Crystal; Symmetry; Case; Method; Migration barrier E_m [eV]
Th2SnO5; P21/m; O vacancy migration, ion charge: -2, path: the easiest; ML-r2SCAN on a learned potential's paths; 0.65